These calculated values have been blurred a little, so none is exact

According to approximate HSE, a N–S defect pair (N(i)–S(O)) in monoclinic hafnium dioxide (space group P2_1/c) (remark: S_O–N_i(+8) may not be converged; S_O–N_i can rearrange into a lower defect; the host may rearrange around S_O(+6); S_O(+6) may not be converged; N_i can rearrange into a lower defect; a level of S_O–N_i may be missing) has a binding energy of the complex for S(O)^{6+} + N(i)^{2+} → (S(O)-N(i))^{8+} (positive = bound) of -1.48 eV.
According to approximate HSE, a vacancy–P defect pair (V(C)–P(Si)) in 4H-silicon carbide has a transition level ε(3+/2+) measured from the VBM of 1.02 eV.
According to approximate HSE, substitutional Y on the Ge site (Y(Ge)) in alpha-quartz germanium oxide (remark: Y_Ge can rearrange into a lower defect; the host may rearrange around Y_Ge(+1)) has a transition level ε(+/0) measured from the VBM of 0.86 eV.
According to approximate HSE, a vacancy–Al defect pair (V(In)–Al(Ga)) in InGaZnO4 (IGZO) (space group P2/m) (modeled as an ordered alloy) (remark: the host may rearrange around Al_Ga–v_In(0); Al_Ga–v_In can rearrange into a lower defect; the host may rearrange around v_In(0)) has a binding energy of the complex for Al(Ga)^{0} + V(In)^{0} → (Al(Ga)-V(In))^{0} (positive = bound) of 0.13 eV.
At the approximate HSE level, Sn on Zn's site next to Sn on Zn's site in wurtzite ZnO (space group P63mc) shows a binding energy of the complex for Sn(Zn)^{+} + Sn(Zn)^{+} → (Sn(Zn)-Sn(Zn))^{2+} (positive = bound) of 0.15 eV.
At the approximate HSE level, a Be–Zn defect pair (Be(i)–Zn(Ga)) in GaN (gallium(III) nitride) shows a binding energy of the complex for neutral pair from neutral constituents (positive = bound) of 4.25 eV.
At the approximate HSE level, a H–Zn defect pair (H(i)–Zn(Al)) in corundum (aluminium oxide) shows a binding energy of the complex for Zn(Al)^{-} + H(i)^{+} → (Zn(Al)-H(i))^{0} (positive = bound) of 0.74 eV.
At the approximate HSE level, a Mg–Be defect pair (Mg(C)–Be(C)) in cubic diamond (carbon) shows a transition level ε(-/2-) measured from the VBM of 3.55 eV.
According to approximate HSE, Fe diffusing interstitially in β-gallia (q = +2, unpaired electrons: 4) has a migration barrier E_m in the [0 1 0] direction of 0.55 eV.
According to approximate HSE, Al on Si's site next to a vacancy of N in Si2N2O (space group Cmc21) (remark: Al_Si–v_N can rearrange into a lower defect; v_N(0) can rearrange into a lower defect; v_N can rearrange into a lower defect) has a binding energy of the complex for neutral pair from neutral constituents (positive = bound) of 4.48 eV.
At the approximate HSE level, a W–Ga defect pair (W(In)–Ga(In)) in bixbyite indium sesquioxide (space group Ia-3) shows a binding energy of the complex for neutral pair from neutral constituents (positive = bound) of -0.19 eV.
At the approximate HSE level, Ga on Zr's site next to Hf on Zr's site in monoclinic ZrO2 (space group P21/c) (remark: the host may rearrange around Ga_Zr–Hf_Zr(+1); the host may rearrange around Ga_Zr–Hf_Zr(+2)) shows a transition level ε(2+/+) measured from the VBM of 0.47 eV.
At the approximate HSE level, an In–Cl defect pair (In(Cd)–Cl(Te)) in CdTe (cadmium telluride) shows a binding energy of the complex for E_F at the CBM (positive = bound) of 0.44 eV.
According to approximate HSE, a B–Al defect pair (B(Si)–Al(Si)) in beta-silicon nitride (remark: the host may rearrange around Al_Si–B_Si(+1)) has a binding energy of the complex for Al(Si)^{0} + B(Si)^{0} + h⁺ → (Al(Si)-B(Si))^{+} (positive = bound) of 0.92 eV.
According to approximate HSE, N on O's site next to interstitial Li in alpha-quartz SiO2 (space group P3221) has a binding energy of the complex for N(O)^{0} + Li(i)^{+} → (N(O)-Li(i))^{+} (positive = bound) of 0.39 eV.
At the approximate HSE level, an O–C defect pair (O(N)–C(B)) in c-boron nitride shows a binding energy of the complex for C(B)^{+} + O(N)^{+} → (C(B)-O(N))^{2+} (positive = bound) of -1.46 eV.
According to approximate HSE, Zn on Ga's site next to a vacancy of As in zinc-blende GaAs (space group F-43m) has a transition level ε(2+/0) measured from the VBM of 0.48 eV.
At the approximate HSE level, a S–Au defect pair (S(Si)–Au(Si)) in Si (silicon) shows a transition level ε(0/-) measured from the VBM of 1.46 eV.
According to approximate HSE, a Sc–B defect pair (Sc(Mg)–B(Mg)) in MgO (magnesia) has a binding energy of the complex for B(Mg)^{0} + Sc(Mg)^{+} → (B(Mg)-Sc(Mg))^{+} (positive = bound) of 0.64 eV.
According to approximate r²SCAN, vacancy-mediated Nb diffusion on the Ni sublattice in orthorhombic nickel monosilicide has a migration barrier E_m in the [0 1 0] direction of 2.06 eV.
According to approximate HSE, N on O's site next to Ti on Hf's site in HfSiO4 (space group I41/amd) (remark: N_O–Ti_Hf(+4) may not be converged; the host may rearrange around N_O–Ti_Hf(+4)) has a binding energy of the complex for N(O)^{4+} + Ti(Hf)^{0} → (N(O)-Ti(Hf))^{4+} (positive = bound) of 0.97 eV.
According to approximate HSE, a Zr–Sc defect pair (Zr(Al)–Sc(Al)) in AlN (aluminum nitride) has a binding energy of the complex for Sc(Al)^{0} + Zr(Al)^{+} → (Sc(Al)-Zr(Al))^{+} (positive = bound) of 0.03 eV.
At the approximate r²SCAN level, In diffusing interstitially in fluorite-type calcium fluoride (q = +3) (remark: r2SCAN's barrier changed by -0.52 eV from the smaller supercell to the larger, so it may not be converged in the cell's size; In r2SCAN a form with the displaced host atom further from the guest, or the host further rearranged, lies up to 0.4 eV below the lowest compact form; The lowest form's or the saddle's largest moves, in the smaller cell and then in HSE06, add up to over 0.8 Å, so HSE06's value is less sure) shows a barrier to long-range migration in three dimensions of 2.08 eV.
At the approximate HSE level, a Ta–N defect pair (Ta(W)–N(Se)) in 2H-tungsten diselenide shows a binding energy of the complex for N(Se)^{-} + Ta(W)^{-} → (N(Se)-Ta(W))^{2-} (positive = bound) of -0.3 eV.
At the approximate HSE level, the Bi–vacancy pair (E center) (V(Ge)–Bi(Ge)) in Ge (germanium) shows a binding energy of the complex for Bi(Ge)^{+} + V(Ge)^{-} → (Bi(Ge)-V(Ge))^{0} (positive = bound) of 1.55 eV.